# Predictions of a model fitted to DFT for known or invented materials (not calculations)

V₂NbTlO₈ (space group Pnma, #62), oxygen self-interstitial (Oᵢ) | ML-hybrid DFT (HSE06) (remark: further charges may be stable) | (+/0) defect level above the top of the valence band 1.5 eV
Zr₇SiN₈ (space group Fm-3m, #225) | ML-DFT (r2SCAN) | average linear thermal expansion coefficient at 300 K 8 10⁻⁶/K
PtTl on amorphous HfO2 | ML-DFT (r2SCAN) (remark: a learned potential made the glass; this method failed a lab check) | effective metal work function 4.2 eV
InTl₆As₄Te₄ (space group F-43m, #216), (100) face | ML-r²SCAN+rVV10 | surface energy σ 0.3 J/m2
TlAs2O6 (space group P-31m), Ta on As's site, in the growth that favours it most | ML-r²SCAN with HSE06 band edges (remark: further charges may be stable) | E_form (E_F at midgap) 0.7 eV
SrIrAl6 (space group Pmma), (001) surface | an ML model of the study of adsorption in HSE06+D4 (starting from r²SCAN+rVV10's structures) | O* adsorption energy ΔE_ads (hybrid DFT, HSE06+D4) -2.2 eV
AgMg(110)/Mg₂SiO₄(100) interface | ML-r²SCAN+rVV10 with HSE06 band edges | electron barrier height 2.5 eV
InGaAs (In content 75%)/AlAs₀.₃₁₂₅P₀.₁₈₇₅Sb₀.₅ heterojunction (substrate: InP(001)) | ML-HSE06+SOC (remark: this method failed a lab check) | CBM of AlAs₀.₃₁₂₅P₀.₁₈₇₅Sb₀.₅ relative to In₀.₇₅Ga₀.₂₅As 0.9 eV